Values estimated by a neural network for known or invented materials

Al₀.₆₄Mg₀.₂₄Si₀.₁₂O₁.₄₄ glass
functional: ML-r²SCAN
remark: a learned potential made the glass
ΔE_f: -3.04 eV atom⁻¹

BeIn₂GeAs₄ [I-42m], In-site vacancy (V_In)
functional: ML-r2SCAN+rVV10 with HSE06 band edges
remark: further charges may be stable
(+/0) charge transition level above the VBM: 0.39 eV

C2/m CuAl(11-2) deposited on P-43m Cu₃NbSe₄(110)
functional: ML-r2SCAN+rVV10 with HSE06 band edges
remark: this method failed a lab check
Φ_Bn: 0.78 eV

K2Ga2TeS3 [C2], neutral K vacancy, K-rich
functional: ML-r2SCAN+rVV10
formation energy: 3.62 eV

interface between crystalline Zr₃TiN₄ and a-HfSiO₄
functional: ML-r²SCAN
remark: a learned potential made the glass
work of adhesion W_ad for rigid separation: 1.39 J/m²

CuMnS₂ [Pnma], neutral Mn-site vacancy (V_Mn), manganese chemical potential at its upper limit
functional: ML-r²SCAN
formation energy: 2.87 eV

BaSr₂ZrAl₃Ir [Pnnm]
functional: ML-r²SCAN
E_form: -0.41 eV atom⁻¹

ZnAl₂MoO₆ [C2/c]
functional: ML-r2SCAN+U
electron band mass: 10.6 mₑ

ThNbSi3 [P63/mmc], (10-10) surface
functional: ML-r²SCAN
electron work function: 4.07 eV

YOF(0001) (rhombohedral oxyfluoride type)–Cr(110) interface
functional: ML-r2SCAN+rVV10 with HSE06 band edges
Φ_Bn: 2.37 eV

Nb₆Al₆Fe₃Ir₄Rh₅ [C2/m]
functional: ML-r²SCAN
plasma frequency: 2.14 eV

Pmn2₁ Cu₂MgSiS₄(110) grown on I4/mmm BaO₂(110)
functional: ML-r2SCAN+rVV10 with HSE06 band edges
valence band offset E_v(Cu₂MgSiS₄) − E_v(BaO₂): 0.67 eV

RaY4SnGe7O21 [P21/m], (100) surface, from the bulk band edges
functional: ML-r²SCAN
E_vac − E_VBM: 5.49 eV

Sr3Sc2Te6 [I4/mmm]
functional: ML-r2SCAN+rVV10
remark: without LO-TO splitting
top zone-centre optical mode: 262 cm⁻¹

amorphous Ti65P26Ta9 oxide
functional: ML-r2SCAN+rVV10
remark: a learned potential made the glass
energy of formation: -3.03 eV atom⁻¹

ZnBeS₂ [Pmc2₁]
functional: ML-r²SCAN
E_form: -1.08 eV atom⁻¹